Estimated by a model fitted to DFT

formula & space group & system & functional & remark & result \\
\hline
HfZrO4 & Pc & Zn substituting for Zr paired with an O vacancy, an ordered alloy & estimated HSE06 & shallow levels aren't counted & E_C − ε(0/-2) 1.4 eV \\
C & Fd-3m & O migration by the vacancy mechanism, diamond-cubic, on C's site, paired with a vacancy of C, charge 0 & ML-estimated r2SCAN & - & long-range migration barrier 6.14 eV \\
α-Al2O3 & - & N at an interstitial site in the first coordination shell of substitutional C on the Al site & ML-HSE06 & - & binding energy of the complex formed via C_Al(+2) + N_i(+2) → C_Al–N_i(+4) 1.26 eV \\
CaF2 & Fm-3m & La atom at an interstitial site in the +3 charge state, fluorite-type & ML-predicted r2SCAN & - & migration enthalpy 3.03 eV \\
ZrO2 & P21/c & As_O–V_O complex in charge state +1, monoclinic & ML-predicted r2SCAN & - & rate-limiting migration barrier 2.58 eV \\
wurtzite GaN & - & extra, interstitial Ga atom beside Y in place of one Ga atom & surrogate HSE06 & - & binding energy for Y_Ga(0) + Ga_i(+1) + 2 e⁻ → Y_Ga–Ga_i(-1) 0.54 eV \\
monoclinic HfO2 & P21/c & Fe_Hf-K_i complex & ML-predicted HSE06 & - & binding energy (attraction positive) for Fe_Hf(+1) + K_i(+1) → Fe_Hf–K_i(+2) 0.11 eV \\
Si & Fd-3m & Ga migration by the vacancy mechanism, diamond-cubic, on Si's site, paired with a vacancy of Si, charge -2 & ML-r2SCAN & - & diffusion barrier 1.11 eV \\
4H-SiC & - & complex of a Te_Si substitution and a V_Si vacancy & ML-HSE06 & shallow levels aren't counted & transition level above valence band (-1/-2) 2.36 eV \\
Si2N2O & Cmc21 & Mo on the Si sublattice and a single N vacancy on neighbouring sites & ML-estimated HSE06 & - & binding energy in the neutral charge state 2.54 eV \\
wurtzite ZnO & - & N interstitial beside Sn at a Zn site & estimated HSE06 & shallow levels aren't counted & transition level above valence band (+2/+1) 0.46 eV \\
hexagonal La2O3 & - & first-neighbour pair formed by the Ta_La substitutional defect and a single Cl interstitial & ML-predicted HSE06 & - & defect-pair binding energy for Ta_La(+2) + Cl_i(-1) → Ta_La–Cl_i(+1) 0.95 eV \\
bixbyite In2O3 & - & C on O's site next to S on O's site & ML-estimated HSE06 & shallow levels aren't counted & ε(+6/+4) above the valence band maximum 1.19 eV \\
α-quartz SiO2 & P3221 & Al on Si's site next to interstitial O & estimated HSE06 & shallow levels aren't counted & ε(-1/-3) referenced to the valence band edge 5.19 eV \\
wurtzite AlN & - & Li in place of one Al atom beside As substituting for N & ML-predicted HSE06 & - & neutral complex dissociation energy 2.94 eV \\
GaAs & F-43m & interstitial Lu in charge state +3, zinc-blende & surrogate HSE06 & - & activation energy for migration 1.98 eV \\
InGaZnO4 & P2/m & 1NN complex of Mg on the Ga sublattice with substitutional K on the Ga site, an ordered alloy & surrogate HSE06 & shallow levels aren't counted & distance of the 0/-1 level below the conduction band 2.18 eV \\
LaAlO3 & - & +2 state of interstitial Pd atoms, rhombohedral & ML-r2SCAN & - & rate-limiting migration barrier 1.69 eV \\
anatase (TiO2) & - & nearest-neighbor pair of interstitial fluorine and a S_O substitution & estimated HSE06 & - & binding energy of the neutral pair 1.09 eV \\
molybdenite (MoS2) & P63/mmc & Ga on Mo's site next to Re on Mo's site & estimated HSE06 & - & neutral binding energy 1.3 eV \\